Neural-network predictions for real and hypothetical materials (not simulated directly)

1. AgCd2AcS4 in I-42m, Hf on Ac's site: ML-r2SCAN+rVV10 with HSE06 band edges (remark: further charges may be stable) acceptor ionization energy (0/1−) 2.2 eV
2. orthorhombic Ba5O4Te in Cmmm, no. 65, point defect K(Ba): ML-DD-RSH-CAM (remark: further charges may be stable) acceptor ionization energy (0/1−) 0.6 eV
3. tetragonal Cu2BeSnS4 in I-42m, no. 121, point defect V(Cu): ML-r2SCAN with HSE06 band edges (remark: further charges may be stable) acceptor ionization energy (0/1−) 0.1 eV
4. Al2W3S12 in Pbcn, Al on W's site: ML-r2SCAN with HSE06 band edges (remark: further charges may be stable) acceptor ionization energy (0/1−) 1.0 eV
5. CoAs3 in Im-3, C on As's site: ML-HSE06 (remark: further charges may be stable) acceptor ionization energy (0/1−) 0.0 eV
6. SrAsPF12 in I-4, Si on As's site: ML-r2SCAN+rVV10 with HSE06 band edges (remark: further charges may be stable) acceptor ionization energy (0/1−) 3.7 eV
7. Ag3SbSe2S2 in C2, Br on Se's site: ML-HSE06 (remark: further charges may be stable) acceptor ionization energy (0/1−) 0.8 eV
8. hexagonal ZnO (zinc monoxide) in P6_3mc, no. 186, point defect Hg(O): ML-HSE06 (remark: further charges may be stable) acceptor ionization energy (0/1−) 2.7 eV